{"formula": "KNa3Ag2P2S6O2", "sg": "Pmn21, #31", "xc": "ML-r²SCAN", "electronic permittivity by r2SCAN": 3.79}
{"formula": "La3Zn", "sg": "Pnma, #62", "case": "(001) facet", "xc": "ML-r²SCAN", "surface energy [J/m2]": 0.82}
{"formula": "MgGeP2 (110)/InGaAs2 (001) [zincblende (100)] interface", "xc": "ML-r²SCAN+rVV10 with HSE06 band edges", "valence offset (film less substrate) [eV]": -0.77}
{"formula": "1L SnS/Ga (010) interface", "xc": "ML-r²SCAN+rVV10", "unrelaxed work of separation [J/m²]": 0.96}